Machine-learning estimates, not calculations

Ti-terminated 312 MAX-structured Ti₃AlC₂(0001)–CuPd(110) interface by ML-predicted r2SCAN+rVV10 (remark: this method has passed no lab check, and failed one on pairs that react) -> work of separation 4.7 J m⁻²